Calculated results with some random noise added

beta-Si3N4 (space group P63/m), C on N's site next to interstitial H by approximate HSE06 => charge-state transition level (0/-2) under the CBM 1.62 eV
o-hafnia (space group Pca21), hydrogen–fluorine defect pair (H_i–F_O) by approximate HSE06 => charge-state transition level (0/-2) referenced to the VBM 5.42 eV
InGaZnO4 (space group P2/m), Ga on Zn's site next to interstitial O, an ordered alloy by approximate HSE06 => complex binding energy (neutral pair from neutral constituents, isolated defects minus complex) -0.17 eV
monoclinic gallium(III) oxide, vacancy–zinc defect pair (VGa–ZnGa) by approximate HSE06 (remark: Zn_Ga–v_Ga(-4) may not be converged; Zn_Ga–v_Ga can rearrange into a lower defect; v_Ga can rearrange into a lower defect) => complex binding energy (Zn_Ga^-1 + V_Ga^-3 → (Zn_Ga-V_Ga)^-4, isolated defects minus complex) -0.49 eV
carbon (space group Fd-3m), phosphorus–vacancy pair (VC–PC) by approximate HSE06 => complex binding energy (P_C^+1 + V_C^0 → (P_C-V_C)^+1, isolated defects minus complex) 3.84 eV
zinc-blende indium phosphide, Ga_i migration, +1 charge state by approximate HSE06 => E_mig for 3D diffusion 0.48 eV
hafnon (hafnium silicate), yttrium–nitrogen defect pair (YHf–NO) by approximate HSE06 (remark: N_O–Y_Hf(+4) may not be converged; the host may rearrange around N_O–Y_Hf(+1); the host may rearrange around N_O–Y_Hf(+4)) => charge-state transition level (+4/+1) referenced to the VBM 1.39 eV
TaN (space group P-6m2), vanadium migration by the vacancy mechanism, WC-type, on Ta's site, paired with a vacancy of Ta by approximate r2SCAN => migration barrier within the (0 0 1) plane 3.39 eV
magnesium oxide (space group Fm-3m), lithium–gallium defect pair (LiMg–GaMg) by approximate HSE06 => charge-state transition level (+1/0) referenced to the VBM 0.26 eV
wurtzite gallium nitride, silicon–germanium defect pair (SiGa–GeGa) by approximate HSE06 => complex binding energy (neutral pair from neutral constituents, isolated defects minus complex) -0.13 eV
rutile tin dioxide, nitrogen–aluminum defect pair (NO–AlSn) by approximate HSE06 (remark: N_O(+5) can rearrange into a lower defect; N_O(+5) may not be converged; the host may rearrange around N_O(+5)) => complex binding energy (p-type limit, E_F = E_v, isolated defects minus complex) 3.97 eV
rhombohedral perovskite LAO, oxygen–aluminum divacancy (VO–VAl) by approximate HSE06 => complex binding energy (n-type limit, E_F = E_c, isolated defects minus complex) 0.05 eV
fluorite calcium fluoride, hydrogen–sodium defect pair (H_i–Na_Ca) by approximate HSE06 => charge-state transition level (0/-2) referenced to the VBM 7.07 eV
alpha-aluminum oxide (space group R-3c), nitrogen–calcium defect pair (NO–CaAl) by approximate HSE06 => complex binding energy (Ca_Al^-1 + N_O^-1 → (Ca_Al-N_O)^-2, isolated defects minus complex) -1.51 eV
ordered Hf0.5Zr0.5O2 (space group Pc), silicon–nitrogen defect pair (SiHf–NO), ordered arrangement of the alloy atoms by approximate HSE06 => complex binding energy (N_O^+3 + Si_Hf^0 → (N_O-Si_Hf)^+3, isolated defects minus complex) 1.88 eV
diamond cubic Si (space group Fd-3m), Au on Si's site next to interstitial C by approximate HSE06 (remark: Au_Si–C_i(-1) can rearrange into a lower defect; Au_Si–C_i can rearrange into a lower defect) => complex binding energy (E_F = E_v + E_g/2, isolated defects minus complex) 1.61 eV
α-quartz germania, yttrium-on-germanium substitution (YGe) by approximate HSE06 (remark: Y_Ge can rearrange into a lower defect) => charge-state transition level (0/-1) referenced to the VBM 1.97 eV
cubic scandia (space group Ia-3), hydrogen–nitrogen defect pair (H_i–N_O) by approximate HSE06 (remark: N_O–H_i(+5) may not be converged) => charge-state transition level (+5/+3) referenced to the VBM 1.39 eV
zinc-blende Si0.5Ge0.5 (space group F-43m), silicon divacancy (VSi–VSi), ordered arrangement of the alloy atoms by approximate HSE06 (remark: v_Si–v_Si(0) can rearrange into a lower defect; v_Si–v_Si can rearrange into a lower defect) => complex binding energy (V_Si^0 + V_Si^0 → (V_Si-V_Si)^0, isolated defects minus complex) 1.29 eV
wurtzite ZnO (space group P63mc), Mg on Zn's site next to Si on Zn's site by approximate HSE06 => complex binding energy (p-type limit, E_F = E_v, isolated defects minus complex) 0.15 eV
BeO (space group P63mc), Cu migration by the vacancy mechanism, wurtzite, on Be's site, paired with a vacancy of Be, charge -2, unpaired electrons: 1 by approximate r2SCAN => migration barrier within the (0 0 1) plane 2.18 eV
zinc-blende GaP (space group F-43m), Te on P's site next to a vacancy of Ga by approximate HSE06 => charge-state transition level (+1/0) referenced to the VBM 0.34 eV
baddeleyite (zirconium dioxide), yttrium–carbon defect pair (YZr–CO) by approximate HSE06 => complex binding energy (C_O^-2 + Y_Zr^-1 → (C_O-Y_Zr)^-3, isolated defects minus complex) -1.08 eV
zinc-blende aluminum arsenide, diffusion of the S_As-V_As complex, +2 charge state by approximate r2SCAN (remark: The guest and the vacancy have formal charges of one sign, so they may repel, and be kept together only by the definition) => E_mig for 3D diffusion 2.72 eV
zinc-blende ZnSe (space group F-43m), Zn vacancy by approximate HSE06 => charge-state transition level (-1/-2) referenced to the VBM 0.66 eV
cubic boron arsenide, silicon–silicon defect pair (SiB–SiB) by approximate HSE06 => complex binding energy (neutral pair from neutral constituents, isolated defects minus complex) -0.04 eV
α-quartz SiO2 (space group P3221), Zr on Si's site next to interstitial F by approximate HSE06 (remark: Zr_Si–F_i(+1) can rearrange into a lower defect; Zr_Si–F_i can rearrange into a lower defect; the host may rearrange around Zr_Si–F_i(+1); F_i(+1) can rearrange into a lower defect; F_i can rearrange into a lower defect) => complex binding energy (Zr_Si^0 + F_i^+1 → (Zr_Si-F_i)^+1, isolated defects minus complex) 0.89 eV
bixbyite yttria, vacancy–fluorine defect pair (VY–FO) by approximate HSE06 (remark: the host may rearrange around F_O–v_Y(+2); the host may rearrange around F_O–v_Y(+1)) => charge-state transition level (+2/+1) referenced to the VBM 0.59 eV
molybdenite (molybdenum disulphide) (space group P63/mmc), rhenium–carbon defect pair (ReMo–CS) by approximate HSE06 (remark: the donor level of Re_Mo is probably too deep) => complex binding energy (C_S^0 + Re_Mo^+1 → (C_S-Re_Mo)^+1, isolated defects minus complex) 0.3 eV
h-boron nitride, vacancy–beryllium defect pair (VN–BeB) by approximate HSE06 => charge-state transition level (-1/-2) referenced to the VBM 5.55 eV
diamond-cubic germanium (space group Fd-3m), carbon–arsenic defect pair (CGe–AsGe) by approximate HSE06 => complex binding energy (As_Ge^+1 + C_Ge^0 + e⁻ → (As_Ge-C_Ge)^0, isolated defects minus complex) -0.05 eV
wurtzite AlN (space group P63mc), Hf on Al's site next to Hf on Al's site by approximate HSE06 => charge-state transition level (-1/-2) referenced to the VBM 5.43 eV